monoclinic scandium zirconium hafnium carbide Sc3Zr2HfC6 (C2/m)
functional: ML-r2SCAN meta-GGA
B: 199 GPa